Estimated by a model fitted to DFT

ML-estimated r²SCAN+rVV10 gives Fm-3m Cu(110) on Pmmn Ag3Sn(001) a work of separation W_sep of 2.27 J/m2.

ML-estimated r²SCAN+rVV10 gives calcium (111) on top of WC-terminated ditungsten carbide (110) (remark: this method has passed no lab check, and failed one on pairs that react) a work of separation W_sep of 2.75 J/m2.

ML-estimated r²SCAN+rVV10 gives hexagonal molybdenum mononitride (11-20) on a cubic SrTl (110) substrate a work of separation W_sep of 2.02 J/m2.

ML-estimated r²SCAN+rVV10 gives cubic beryllium sulfide (110) on a tetragonal AgYTe2 (001) substrate a work of separation W_sep of 0.32 J/m2.

ML-estimated r²SCAN+rVV10 predicts that hexagonal niobium nitride (10-11) on a tetragonal K2HgO2 (001) substrate (remark: this method failed a lab check: work of separation) has a work of separation W_sep of 3.51 J/m2.

ML-estimated r²SCAN+rVV10 predicts that P6/mmm TiB2(0001) on Pnma MoO3(100) (remark: this method failed a lab check: work of separation) has a work of separation W_sep of 4.8 J/m2.

ML-estimated r²SCAN+rVV10 predicts that tetragonal copper indium diselenide (110) on an orthorhombic lanthanum lutetium oxide (001) substrate has a work of separation W_sep of 1.21 J/m2.

ML-estimated r²SCAN+rVV10 gives tetragonal dimolybdenum boride (001) on a tetragonal TaRu (110) substrate a work of separation W_sep of 5.44 J/m2.

ML-estimated r²SCAN+rVV10 gives cubic barium zirconate (100) on a tetragonal AlGaAs2 (001) [zincblende (100)] substrate a work of separation W_sep of 1.29 J/m2.

ML-estimated r²SCAN+rVV10 gives cubic neodymium monosulfide (100) on an orthorhombic SRO (100) substrate a work of separation W_sep of 2.27 J/m2.

ML-estimated r²SCAN+rVV10 gives cubic zirconium nitride (100) on an orthorhombic tungsten diphosphide (010) substrate a work of separation W_sep of 1.91 J/m2.

ML-estimated r²SCAN+rVV10 gives Cmcm TiSi2(010) on Fm-3m NaBr(110) (remark: this method failed a lab check: work of separation) a work of separation W_sep of 0.71 J/m2.

ML-estimated r²SCAN+rVV10 gives strontium (111) on top of SrVO3 (110) (remark: this method has passed no lab check, and failed one on pairs that react) a work of separation W_sep of 1.51 J/m2.

ML-estimated r²SCAN+rVV10 gives Cmcm YGe3(001) on Fd-3m LaMg2(111) a work of separation W_sep of 2.21 J/m2.

ML-estimated r²SCAN+rVV10 predicts that monoclinic tantalum triselenide (10-2) on a rhombohedral Ge4As2Te7 (0001) substrate (remark: this method failed a lab check: work of separation) has a work of separation W_sep of 0.22 J/m2.

ML-estimated r²SCAN+rVV10 gives rhombohedral titanium(III) oxide (0001) on a cubic palladium diarsenide (100) substrate a work of separation W_sep of 2.13 J/m2.

ML-estimated r²SCAN+rVV10 gives cubic HoMg (110) on a cubic PdCu3 (111) substrate a work of separation W_sep of 3.13 J/m2.

ML-estimated r²SCAN+rVV10 gives F-43m YPtSb(110) on P-4m2 AlInAs2(100) [zincblende (110)] a work of separation W_sep of 1.26 J/m2.

ML-estimated r²SCAN+rVV10 gives R-3m Bi2Te2Se(0001) on P3121 Se(10-10) a work of separation W_sep of 0.21 J/m2.

ML-estimated r²SCAN+rVV10 gives thallium (0001) on top of lanthanum scandate (001) (remark: this method failed a lab check: a work of adhesion's change between two substrates) a work of separation W_sep of 0.59 J/m2.

ML-estimated r²SCAN+rVV10 gives orthorhombic BaPd (111) on a hexagonal molybdenum monocarbide (11-20) substrate a work of separation W_sep of 2.27 J/m2.

ML-estimated r²SCAN+rVV10 gives orthorhombic titanium digermanide (111) on a cubic TiIr3 (100) substrate a work of separation W_sep of 4.37 J/m2.

ML-estimated r²SCAN+rVV10 predicts that platinum (111) on top of nickel germanide (011) (remark: this method has passed no lab check, and failed one on pairs that react) has a work of separation W_sep of 3.43 J/m2.

ML-estimated r²SCAN+rVV10 predicts that hexagonal SrPd5 (0001) on a cubic rubidium sulfide (111) substrate (remark: this method failed a lab check: work of separation) has a work of separation W_sep of 1.36 J/m2.

ML-estimated r²SCAN+rVV10 gives rhombohedral diyttrium carbide (10-14) on a cubic scandium nitride (100) substrate (remark: this method failed a lab check: work of separation) a work of separation W_sep of 1.49 J/m2.

ML-estimated r²SCAN+rVV10 gives I4/mmm In(001) on I41/amd MoB(001) a work of separation W_sep of 1.93 J/m2.

ML-estimated r²SCAN+rVV10 gives P-421m BaS3(001) on P21 HfZrO4(001) [ferroelectric hafnia (100)] a work of separation W_sep of 0.76 J/m2.

ML-estimated r²SCAN+rVV10 predicts that cubic carbon (100) on a tetragonal lanthanum oxyfluoride (001) substrate has a work of separation W_sep of 1.33 J/m2.

ML-estimated r²SCAN+rVV10 predicts that cubic vanadium dihydride (111) on a cubic nickel disilicide (111) substrate has a work of separation W_sep of 1.69 J/m2.

ML-estimated r²SCAN+rVV10 gives titanium aluminide (101) on top of molybdenum dioxide (100) (remark: this method has passed no lab check, and failed one on pairs that react) a work of separation W_sep of 2.8 J/m2.

ML-estimated r²SCAN+rVV10 predicts that hexagonal LaCu2 (10-11) on an orthorhombic IrGe (001) substrate has a work of separation W_sep of 2.95 J/m2.

ML-estimated r²SCAN+rVV10 gives tetragonal Ta2Ni (110) on a cubic nickel (111) substrate a work of separation W_sep of 5.36 J/m2.